compound, symmetry, system, functional, result
BaSnI4, C2/m, absolute temperature 300 K, ML-r2SCAN+rVV10, phonon thermal conductivity of the isotopically pure crystal 0.6 W/(m K)
Gd2Ni2Te3O11, Pm, temperature: 300, ML-r²SCAN, "lattice contribution to the thermal conductivity at 300 K (directional average, single isotope per element, r2SCAN + BTE) 1.9 W/(m K)"
CsCaAsS4, P21/m, -, ML-r²SCAN, "lattice contribution to the thermal conductivity at 300 K (directional average, single isotope per element, r2SCAN + BTE) 0.7 W/(m K)"
Cd3Ti2MoO9, P21, absolute temperature 300 K, ML-r2SCAN+U, phonon thermal conductivity of the isotopically pure crystal 2.8 W/(m K)